Within ML-r2SCAN+rVV10 with HSE06 band edges, the tetragonal Y2Ge2O7(001)/tetragonal CuAlS2(110) heterojunction is found to have a valence band step from CuAlS2 to Y2Ge2O7 of -3.0 eV.
the orthorhombic CsO(011)/tetragonal AgGaS2(101) heterojunction was studied in ML-r2SCAN+rVV10 with HSE06 band edges, where its valence band step from AgGaS2 to CsO equals 1.5 eV.